SrMg<sub>2</sub>Bi<sub>2</sub> [P-3m1] | ML-r²SCAN+rVV10 and r²SCAN | e⁻ polaron binding energy 10 meV
SnSiSe<sub>3</sub> [P2<sub>1</sub>/m] | ML-r2SCAN | e⁻ polaron binding energy 25 meV
ordered MgGa<sub>2</sub>Se<sub>2.5</sub>S<sub>1.5</sub> [P-3m1] | ML-r²SCAN+rVV10 and r²SCAN | e⁻ polaron binding energy 19 meV
MgSc<sub>10</sub>O<sub>16</sub> [R3m] | ML-r2SCAN | e⁻ polaron binding energy 281 meV
BiBa<sub>2</sub>InO<sub>6</sub> [R3] | ML-r2SCAN | e⁻ polaron binding energy 69 meV
SrBaZnN<sub>2</sub> [I4mm] | ML-r2SCAN | e⁻ polaron binding energy 79 meV
PaNbO<sub>5</sub> [P222<sub>1</sub>] | ML-r2SCAN | e⁻ polaron binding energy 309 meV
AlGaAsN [P2<sub>1</sub>] | ML-r2SCAN | e⁻ polaron binding energy 18 meV
CuZn2AlS4 [I-42m] | ML-r2SCAN | e⁻ polaron binding energy 21 meV
BiInO<sub>3</sub> [R3c] | ML-r2SCAN | e⁻ polaron binding energy 135 meV
CaP<sub>4</sub> [P2<sub>1</sub>/c] | ML-r2SCAN | e⁻ polaron binding energy 20 meV
CaCdSn2P4 [I-4] | ML-r²SCAN+rVV10 and r²SCAN | e⁻ polaron binding energy 8 meV
AlGa<sub>2</sub>Te<sub>3</sub> [C2/m] | ML-r²SCAN+rVV10 and r²SCAN | e⁻ polaron binding energy 7 meV
SiMo<sub>3</sub>Se<sub>4</sub>S<sub>4</sub> [P3m1] | ML-r²SCAN+rVV10 and r²SCAN | e⁻ polaron binding energy 2 meV
BiFe3O6 [C2/m] | ML-r2SCAN | e⁻ polaron binding energy 187 meV
CaCu<sub>3</sub>Si<sub>3</sub>P<sub>7</sub> [Pnnm] | ML-r2SCAN | e⁻ polaron binding energy 10 meV
Rb<sub>3</sub>Np<sub>2</sub>PuSe<sub>6</sub> [C2/m] | ML-r²SCAN+rVV10 and r²SCAN | e⁻ polaron binding energy 60 meV
Sr<sub>4</sub>P<sub>2</sub>O [I4/mmm] | ML-r2SCAN | e⁻ polaron binding energy 49 meV
Y<sub>4</sub>Zn<sub>3</sub>Mo<sub>2</sub>N<sub>10</sub> [Ama2] | ML-r2SCAN | e⁻ polaron binding energy 106 meV
Ca<sub>6</sub>SnO<sub>8</sub> [Fm-3m] | ML-r2SCAN | e⁻ polaron binding energy 140 meV
RbAlSi<sub>4</sub>O<sub>10</sub> [P2/c] | ML-r2SCAN | e⁻ polaron binding energy 178 meV
CsNdS2 [R-3m] | ML-r2SCAN | e⁻ polaron binding energy 67 meV
Sr5Al2P6 [Pbam] | ML-r2SCAN | e⁻ polaron binding energy 30 meV
ordered Cs<sub>2</sub>Rb<sub>0.5</sub>Na<sub>0.5</sub>Al<sub>0.5</sub>Ga<sub>0.5</sub>F<sub>6</sub> [R-3m] | ML-r2SCAN | e⁻ polaron binding energy 163 meV
K<sub>2</sub>PdSi<sub>5</sub>S<sub>12</sub> [P4/mbm] | ML-r²SCAN+rVV10 and r²SCAN | e⁻ polaron binding energy 77 meV
Na<sub>2</sub>SnUO<sub>6</sub> [P2<sub>1</sub>/c] | ML-r2SCAN | e⁻ polaron binding energy 297 meV
Sn<sub>2</sub>Sc<sub>2</sub>O<sub>5</sub>S<sub>2</sub> [I4/mmm] | ML-r2SCAN | e⁻ polaron binding energy 76 meV
BaSe [Fm-3m] | ML-r²SCAN+rVV10 and r²SCAN | e⁻ polaron binding energy 46 meV
Ca<sub>6</sub>HfO<sub>8</sub> [Fm-3m] | ML-r2SCAN | e⁻ polaron binding energy 179 meV
KLiCe<sub>2</sub>O<sub>5</sub> [I4/mcm] | ML-r2SCAN | e⁻ polaron binding energy 338 meV
C<sub>14</sub>H<sub>14</sub>Cl<sub>4</sub>O [P-1] | ML-r²SCAN+rVV10 and r²SCAN | e⁻ polaron binding energy 113 meV
NbAl7P28 [C2] | ML-r2SCAN | e⁻ polaron binding energy 14 meV